Estimates, from a fitted model

# ML-estimated atomic volume [Å³]; ML-estimated highest phonon frequency [cm^-1]
Bi3Al2As3O15 = 12.88 955
GeTiV = 15.12 341
Tm2Te3.6SSe0.4O14 = 14.33 1012
H2I2MnO3Si = 19.20 2360
HoFe2P2 = 14.09 421
CaZnPHO5 = 10.55 2181
YbMg3Pd2 = 20.1 272
Ba2SrP2O8 = 14.16 1064
Pr3Fe4SeBr3O12 = 15.94 790
potassium neodymium silver sulfide (KNd2Ag3S5) = 23.3 299
Pb0.3Cu0.7O = 13.44 587
K2Ag4I12Pd3O24 [P2_1/c, #14] = 17.61 705
scandium nickel chloride (Sc7NiCl12) = 23.0 359
Br20H2Pt3Rb6 = 30.5 569
KB4PdO6F3 = 12.25 1471
FeK2C5N6O = 17.96 2196